1. Ba2Ho2TmSbO9 (Amm2): ML-r2SCAN meta-GGA (remark: without LO-TO splitting) highest optical phonon frequency at Γ 738 cm-1